Crystal	Space group	System	Theory	Ionization energy [eV]
GdBiAs2O6	No. 31	(0 1 0) slab	ML-r2SCAN	6.00